Estimated by a model fitted to DFT

Pm-3m MgAg(110) on P-4m2 AlInAs2(100) [zincblende (110)] by ML-predicted r2SCAN+rVV10 (remark: this method failed a lab check: work of separation) => work of separation 1.3 J/m²
W(110)/anti-anatase-type Mo2N(001) interface by ML-predicted r2SCAN+rVV10 (remark: this method has passed no lab check, and failed one on pairs that react) => work of separation 4.49 J/m²
Im-3m K(111) on R-3m RbLaS2(0001) by ML-predicted r2SCAN+rVV10 (remark: this method failed a lab check: work of separation) => work of separation 0.43 J/m²
Pna21 ZnCl2(110) on Pnma Mg2SiO4(100) by ML-predicted r2SCAN+rVV10 => work of separation 0.82 J/m²
Na2Se(110) [Fm-3m] covered by Mo(110) [Im-3m] by ML-predicted r2SCAN+rVV10 (remark: this method failed a lab check: work of separation) => work of separation 1.26 J/m²
BaAgSb(0001) [P63/mmc] covered by Pt2Ge(10-10) [P-62m] by ML-predicted r2SCAN+rVV10 (remark: this method failed a lab check: work of separation) => work of separation 1.06 J/m²
AgAlTe2(110) [I-42d] covered by BaSb2O6(11-20) [P-31m] by ML-predicted r2SCAN+rVV10 => work of separation 1.15 J/m²
V5Si3(101) [I4/mcm] covered by Fe4N(111) [Pm-3m] by ML-predicted r2SCAN+rVV10 => work of separation 5 J/m²
Re(0001) [P63/mmc] covered by FeNi3(100) [Pm-3m] by ML-predicted r2SCAN+rVV10 => work of separation 5.7 J/m²
La(001)/ilmenite-type ZnTiO3(10−14) interface by ML-predicted r2SCAN+rVV10 (remark: this method failed a lab check: a work of adhesion's change between two substrates) => work of separation 2.03 J/m²
Pb(111)/fluorite-type BaF2(110) interface by ML-predicted r2SCAN+rVV10 (remark: this method failed a lab check: a work of adhesion's change between two substrates) => work of separation 0.28 J/m²
NdNbO4(22-1) [C2/c] covered by YF3(101) [Pnma] by ML-predicted r2SCAN+rVV10 => work of separation 1.36 J/m²
PbS(100) [Fm-3m] covered by BaZnF4(010) [Cmc21] by ML-predicted r2SCAN+rVV10 => work of separation 0.5 J/m²
BaAgP(11-20) [P63/mmc] covered by AgCu2PS4(010) [Pmn21] by ML-predicted r2SCAN+rVV10 => work of separation 0.82 J/m²
P42/mnm MnO2(110) on F-43m GaSb(110) by ML-predicted r2SCAN+rVV10 => work of separation 1.54 J/m²
LaMg3(100) [Fm-3m] covered by YZn(100) [Pm-3m] by ML-predicted r2SCAN+rVV10 => work of separation 2.14 J/m²